These calculated values have been blurred a little, so none is exact

Within approximate HSE06, the Ca–F complex (CaHf–FO) in monoclinic hafnium oxide is found to have a binding energy for (Ca_{Hf}–F_{O})¹⁻ formed from Ca_{Hf}²⁻ + F_{O}¹⁺ (> 0 is attractive) of 1.06 eV.

The Hf–vacancy complex (HfAl–VO) in sapphire (alumina) was studied in approximate HSE06, where its binding energy for (Hf_{Al}–V_{O})¹⁻ formed from Hf_{Al}¹⁻ + V_{O}⁰ (> 0 is attractive) equals 2.81 eV.

The B–Si complex (B_{Si}–Si_{i}) in Si (silicon) was studied in approximate HSE06, where its binding energy for EF at the VBM (> 0 is attractive) equals 1.23 eV.

Within approximate HSE06, the P–P complex (PSi–PSi) in 4H-silicon carbide is found to have a binding energy for EF at midgap (> 0 is attractive) of -0.68 eV.

The Fe–Sn complex (FeGa–SnGa) in GaN (gallium nitride) was studied in approximate HSE06, where its binding energy for (Fe_{Ga}–Sn_{Ga})¹⁺ formed from Fe_{Ga}⁰ + Sn_{Ga}¹⁺ (> 0 is attractive) equals 0.21 eV.

The La–Ta complex (LaHf–TaHf) in HfZrO4 (HZO) in Pc (atomically ordered alloy) was studied in approximate HSE06 (remark: the host may rearrange around La_Hf–Ta_Hf(+2); the host may rearrange around La_Hf(+1)), where its binding energy for (La_{Hf}–Ta_{Hf})²⁺ formed from La_{Hf}¹⁺ + Ta_{Hf}¹⁺ (> 0 is attractive) equals 0.24 eV.